ML-RPBE gives the (100) surface plane of Be10Co18Si10IrRh [P21] an energy of hydrogen adsorption with the revised Perdew–Burke–Ernzerhof (RPBE) functional of -0.46 eV.